Values estimated by a neural network for materials that may not exist

formula & symmetry & method & minimum unscreened ħω_p over polarizations [eV] \\
\hline
Ni$_4$Sn$_9$Ge$_3$Rh$_8$ & I$\bar{4}$m2 & ML-r²SCAN & 2.1 \\
ZnPdNiSr & I$\bar{4}$m2 & ML-r²SCAN & 3.5 \\
In$_2$Ca$_4$C & I$\bar{4}$3m & ML-r²SCAN & 1.7 \\
Pd$_6$Ga$_3$InSc$_6$La$_2$ & P$\bar{4}$m2 & ML-r²SCAN & 1.8 \\
IrCoTi$_4$ & I4$_1$md & ML-r²SCAN & 2.6 \\
Ir$_4$TiCa & F$\bar{4}$3m & ML-r²SCAN & 2.6 \\
Zn$_3$Eu$_2$LaAs$_6$ & R$\bar{3}$m & ML-r²SCAN & 0.8 \\
InCrTi$_5$N$_5$ & Pmma & ML-r²SCAN & 1.4 \\
Sc$_2$HfLa$_3$Ge$_3$ & P$\bar{6}$m2 & ML-r²SCAN & 1.6 \\
NiAg$_3$Sb & P$\bar{3}$m1 & ML-r²SCAN & 4.6 \\
Nb$_2$FeCu$_8$ & Immm & ML-r²SCAN & 2.3 \\
AlCr$_2$MgSr & I$\bar{4}$m2 & ML-r²SCAN & 1.9 \\